Estimates, from a fitted model

For each compound: ML-estimated band gap [eV]; ML-estimated enthalpy of formation [eV/atom]; ML-estimated melting temperature [K]
Mg(BrO₃)₂ (magnesium bromate) 5.5, -0.62, 599
Ag₄ZnSi₂S₆.₉₅O₀.₀₅ 2.8, -0.59, 1150
Zn₃Ru₂I₆Br₆ 1.9, -0.61, 641
Mn0.8Ge0.2S 2.2, -0.8, 1378
Ga₀.₈₇Sb₁.₁₃Se₀.₀₆ 0.61, -0.20, 849
Fe₃Te₂Cl₁₄ 2.5, -0.9, 536
O₂AuTe₀.₃S₄.₇ 1.9, -0.34, 543
K₂Y₂SiS₄O₁₄ 6.0, -2.4, 1070
Co₂.₈₆Ni₀.₁₄O₄ 1.4, -1.3, 1768
Pb₃Se₀.₁S₀.₉O₆ 3.7, -1.4, 1112
Sn3GeO8 3.8, -2.0, 1836
Ca₂SmInSe₅ 2.2, -1.8, 1461
Ag₃Zn₂Sb₀.₉₂Mn₀.₀₈O₆ 2.3, -1.2, 1296
Rb₉Re₆B₃As₆P₈ 1.1, -0.41, 1178
Cs₃Sb₀.₃₅Bi₁.₆₅Br₉ 2.5, -1.3, 964
B₂SeI₂O₁₁ 4.2, -1.2, 682
Tl2ZnSnTe4 0.68, -0.36, 948
CoC₁.₈₅O₀.₁₅S₂N₂ 2.9, 0.10, 675
Cs0.08Tl0.92I 2.7, -0.72, 682
hexagonal Mg₀.₀₆Ba₀.₉₄TiS₃ (P6₃/mmc, #194) 0.34, -1.9, 1506
Rb₂NaReBr₆ 1.5, -1.4, 748
Tl1.62Al0.38Se1.9 1.1, -0.50, 915
TbSi₃Ag₃O₉ 3.5, -2.4, 1317
EuCd₁.₂Zn₀.₈As₂ 0.9, -0.74, 1335
CsInP₀.₃Sn₁.₇S₆ 2.6, -0.78, 1024
Nd₀.₈Lu₀.₂AsO₄ 5.3, -2.7, 1777
Na₂VI₃O₁₁ 2.6, -1.0, 735
rhombohedral Ge₂Sc₀.₈Sb₁.₂Te₂Se₃ (R3̄m, #166) 0.72, -0.58, 1002
Mg2SiSe4 3.0, -1.1, 1329
cubic Cu₁.₈Ni₀.₂O (Pn3̄m, #224) 2.4, -0.65, 1480
Zr₀.₉Sn₀.₁O₂ 5.3, -3.6, 2382
BeRh₂O₄ 2.2, -1.5, 1969